1. Sr2MgSbAs [P21/m], at 300 K: ML-r²SCAN+rVV10 median lifetime (heat carriers) 11.0 ps
2. AgScCr2O8 [I-4m2], 300 K: ML-DFT-r2SCAN median lifetime (heat carriers) 1.48 ps
3. K2Ag2TiTe4 [C222], 300 K: ML-r²SCAN+rVV10 median lifetime (heat carriers) 9.0 ps
4. BaCaCdSbAs [Cmc21], 300 K: ML-r²SCAN+rVV10 median lifetime (heat carriers) 14.7 ps